Machine-learning estimates for known or invented materials (not calculations).

* amorphous Zn43Sn29Te28 oxide: ML-r²SCAN+rVV10 (remark: a learned potential made the glass) volumetric mass density 5.89 g/cm3
* RhRu5 (Cm): ML-DFT (r2SCAN) Drude plasma frequency 7.37 eV
* tetragonal MgHgSe2 (I-42d), (100) face: ML-r²SCAN+rVV10 surface formation energy 0.49 J/m^2
* a-S-Ge-Se (38 at.% Ge and 21 at.% Se, balance S): ML-r²SCAN+rVV10 (remark: a learned potential made the glass) Young's modulus (Y) 21.6 GPa
* orthorhombic TiPd3O8 (Immm): ML-DFT (r2SCAN) (remark: without LO-TO splitting) top zone-centre optical mode 728 1/cm
* Rh2Si/AlGaN2(10-10) Schottky contact: ML-r²SCAN with HSE06 band edges (remark: this method failed a lab check) barrier height Φ_Bn 1.99 eV
* tetragonal Ta3Al10Ag6Pd5 (P4mm): ML-DFT (r2SCAN) predicted energy gap 0.00 eV
* triclinic Hf5Ti4Nb5Al6 (P-1), (001) face: ML-DFT (r2SCAN) work function φ 4.03 eV
* orthorhombic RbMgIn3 (Cmcm): ML-DFT (r2SCAN) predicted energy gap 0.00 eV
* cubic HNb31Te32 (Pm-3m): ML-DFT (r2SCAN) predicted energy gap 0.00 eV
* SrY2O4(100)/SrWO4(101): ML-r²SCAN+rVV10 (remark: this method failed a lab check) ideal work of separation 1.15 J/m^2
* orthorhombic TiNb2C (Cmmm): ML-r²SCAN, from the Fermi surface average plasma frequency 4.19 eV
* LaOs2/BeTe(110) Schottky contact: ML-DFT (r2SCAN) interfacial energy -0.94 J/m^2
* tetragonal SrYScHf2N5 (P4mm), (102) face: ML-DFT (r2SCAN) surface formation energy 1.29 J/m^2
* Ba2CaSeO6 (P21/c), (001) surface: ML-DFT (r2SCAN) VBM depth below vacuum 4.16 eV
* a-SiO2/(Ra,W)O_x/a-HfO2 (Ra:W = 75:25 in the interlayer): ML-DFT (r2SCAN) (remark: a learned potential made the glass; this method failed a lab check; the HfO2 is largely crystalline) threshold voltage shift ΔV_th -1.007 V
* Na impurity in Mo at T = 800 K: ML-DFT (r2SCAN) Gibbs energy of GB segregation -1.12 eV
* orthorhombic U16CrB36Os (I212121): ML-DFT (r2SCAN) shear elastic modulus 172 GPa
* PtSn2 on Si(111), with segregated Er: ML-DFT (r2SCAN) interfacial energy 0.13 J/m^2
* amorphous aluminum titanium silicon yttrium oxide (Al0.67Ti0.12Si0.12Y0.09O1.62): ML-DFT (r2SCAN) (remark: a learned potential made the glass) formation energy -3.17 eV/atom
* amorphous zirconium tantalum silicon lanthanum oxide (Zr0.56Ta0.27Si0.12La0.05O2.11): ML-r²SCAN+rVV10 (remark: a learned potential made the glass) formation energy -3.40 eV/atom
* orthorhombic Hf3Ag6Pb2SeS12 (P212121): ML-DFT (r2SCAN) hole mass 0.95 m₀
* Li2GeOS2 (Cmc21), (010) surface, from the bulk band edges: ML-hybrid DFT (HSE06) VBM depth below vacuum 6.83 eV
* trigonal Er3InS6 (P3m1): ML-r²SCAN and PBEsol+U static ε_r 13.3
* orthorhombic K4IBr3 (Cmmm), H interstitial defect: an ML model of the study of a defect (r²SCAN+rVV10, against HSE06's band edges) (remark: further charges may be stable) defect formation energy (DFE) with E_F at the center of the band gap, under defect-favoring growth conditions 2.37 eV
* amorphous Lu43Zr29Ba28 oxynitride with 5% N: ML-r²SCAN+rVV10 (remark: a learned potential made the glass) formation energy -3.47 eV/atom
* monoclinic CaGaNbO5 (C2/c), interchange of one Ga atom and one Nb atom, charge: 0: ML-DFT (r2SCAN) energy cost of swapping two nearby atoms 1.02 eV
* tetragonal La18Cd2Sn3Bi4Sb15 (P4/mmm): ML-r²SCAN+rVV10 Drude plasma frequency 2.48 eV
* Nb (Im-3m), dilute Hf solute: ML-DFT (r2SCAN) heat of solution ΔH_sol from the pure element 0.28 eV
* Ga-Si metallic glass (15 at.% Si, balance Ga): ML-r²SCAN+D3 (remark: a learned potential made the glass) predicted E_g excluding tail states 1.79 eV
* Na2PdBr6 (Fm-3m), (331) surface, from the bulk band edges: ML-hybrid DFT (HSE06) VBM depth below vacuum 7.42 eV
* WN on GaSb(001): ML-DFT (r2SCAN) interfacial energy -0.95 J/m^2